Task: estimate the ML-DFT (r2SCAN) result for HfTa₂ (P-43m).
Answer: rms Fermi velocity ⟨v_F²⟩^(1/2) 2.14 ×10⁵ m/s

Q: What does ML-DFT (r2SCAN) give for BaMg₃Pd₂ (Cmcm)?
A: The rms Fermi velocity ⟨v_F²⟩^(1/2) is 4.70 ×10⁵ m/s.

Q: What does ML-DFT (r2SCAN) give for Ni₁₆GaSi₃₁ (I-43m)?
A: The rms Fermi velocity ⟨v_F²⟩^(1/2) is 7.63 ×10⁵ m/s.

Q: What does ML-r²SCAN+rVV10 give for Gd₂AsS (R-3m)?
A: The rms Fermi velocity ⟨v_F²⟩^(1/2) is 7.46 ×10⁵ m/s.

Task: estimate the ML-DFT (r2SCAN) result for Zn₆Bi₅ (P6₃/mmc).
Answer: rms Fermi velocity ⟨v_F²⟩^(1/2) 6.97 ×10⁵ m/s

Q: What does ML-r²SCAN+rVV10 give for La₄AlTe₂Se (P2/m)?
A: The rms Fermi velocity ⟨v_F²⟩^(1/2) is 4.37 ×10⁵ m/s.

Q: What does ML-DFT (r2SCAN) give for RbAc₃Pt₈ (R3m)?
A: The rms Fermi velocity ⟨v_F²⟩^(1/2) is 4.14 ×10⁵ m/s.

Q: What does ML-DFT (r2SCAN) give for MgAu₈Ru₂ (C2/m)?
A: The rms Fermi velocity ⟨v_F²⟩^(1/2) is 4.32 ×10⁵ m/s.

Task: estimate the ML-DFT (r2SCAN) result for Cu₆Ag₂Ir₆Os₅Pt₅ (I-4m2).
Answer: rms Fermi velocity ⟨v_F²⟩^(1/2) 3.69 ×10⁵ m/s

Task: estimate the ML-r²SCAN+rVV10 result for Zr₃Ag₂Sn₆Te₁₂Se₄ (C2/m).
Answer: rms Fermi velocity ⟨v_F²⟩^(1/2) 3.40 ×10⁵ m/s

Task: estimate the ML-DFT (r2SCAN) result for Ti₄CoPd (I4mm).
Answer: rms Fermi velocity ⟨v_F²⟩^(1/2) 3.71 ×10⁵ m/s

Q: What does ML-r²SCAN+rVV10 give for NaBi₃S₄ (Pm-3m)?
A: The rms Fermi velocity ⟨v_F²⟩^(1/2) is 8.9 ×10⁵ m/s.

Q: What does ML-DFT (r2SCAN) give for Mg₅Rh₂Pd (I4/mmm)?
A: The rms Fermi velocity ⟨v_F²⟩^(1/2) is 6.39 ×10⁵ m/s.

Q: What does ML-DFT (r2SCAN) give for Sr₃In₂Sn₂ (Immm)?
A: The rms Fermi velocity ⟨v_F²⟩^(1/2) is 5.19 ×10⁵ m/s.

Q: What does ML-DFT (r2SCAN) give for Zr4Ru7Si6 (Im-3m)?
A: The rms Fermi velocity ⟨v_F²⟩^(1/2) is 2.15 ×10⁵ m/s.

Task: estimate the ML-DFT (r2SCAN) result for Tb₂Ir₂In (C2/c).
Answer: rms Fermi velocity ⟨v_F²⟩^(1/2) 3.03 ×10⁵ m/s

Q: What does ML-DFT (r2SCAN) give for Sc5CuIn4 (P4/mmm)?
A: The rms Fermi velocity ⟨v_F²⟩^(1/2) is 4.10 ×10⁵ m/s.

Task: estimate the ML-DFT (r2SCAN) result for PtPdCu (P4/nmm).
Answer: rms Fermi velocity ⟨v_F²⟩^(1/2) 5.05 ×10⁵ m/s

Task: estimate the ML-DFT (r2SCAN) result for Y₃Pd₁₂Bi (P4/mmm).
Answer: rms Fermi velocity ⟨v_F²⟩^(1/2) 4.82 ×10⁵ m/s

Task: estimate the ML-DFT (r2SCAN) result for Mn₂Nb₂NiIrPt₂ (P4/mmm).
Answer: rms Fermi velocity ⟨v_F²⟩^(1/2) 3.90 ×10⁵ m/s

Task: estimate the ML-DFT (r2SCAN) result for Th₃RhSi₂ (Pnma).
Answer: rms Fermi velocity ⟨v_F²⟩^(1/2) 2.19 ×10⁵ m/s

Task: estimate the ML-DFT (r2SCAN) result for Y₅In (P2₁/m).
Answer: rms Fermi velocity ⟨v_F²⟩^(1/2) 1.97 ×10⁵ m/s

Task: estimate the ML-DFT (r2SCAN) result for Pt3Bi2Sb (Cmcm).
Answer: rms Fermi velocity ⟨v_F²⟩^(1/2) 7.47 ×10⁵ m/s

Q: What does ML-DFT (r2SCAN) give for CaZr₂Pt₃ (P4/mmm)?
A: The rms Fermi velocity ⟨v_F²⟩^(1/2) is 5.11 ×10⁵ m/s.

Task: estimate the ML-r²SCAN+rVV10 result for SrLa₁₀Zn₂Sb₆ (P4/mmm).
Answer: rms Fermi velocity ⟨v_F²⟩^(1/2) 2.79 ×10⁵ m/s

Task: estimate the ML-DFT (r2SCAN) result for Mg₂PtAuAl₄ (Amm2).
Answer: rms Fermi velocity ⟨v_F²⟩^(1/2) 8.9 ×10⁵ m/s

Task: estimate the ML-DFT (r2SCAN) result for Ba₄Bi₃ScO₁₂ (Im-3m).
Answer: rms Fermi velocity ⟨v_F²⟩^(1/2) 3.87 ×10⁵ m/s

Q: What does ML-r²SCAN+rVV10 give for Ba₆Ca₂Y₃ZrZn₈Ge₈ (R-3m)?
A: The rms Fermi velocity ⟨v_F²⟩^(1/2) is 2.91 ×10⁵ m/s.

Task: estimate the ML-DFT (r2SCAN) result for Ca₂ScAg₂ (P4/mbm).
Answer: rms Fermi velocity ⟨v_F²⟩^(1/2) 3.26 ×10⁵ m/s

Task: estimate the ML-DFT (r2SCAN) result for Y₂CuAl₂ (P-6m2).
Answer: rms Fermi velocity ⟨v_F²⟩^(1/2) 3.57 ×10⁵ m/s

Q: What does ML-r²SCAN+rVV10 give for La₄IrTe₂S (P2/m)?
A: The rms Fermi velocity ⟨v_F²⟩^(1/2) is 2.99 ×10⁵ m/s.

Q: What does ML-DFT (r2SCAN) give for Cu₃Ga₄ (R-3m)?
A: The rms Fermi velocity ⟨v_F²⟩^(1/2) is 11.4 ×10⁵ m/s.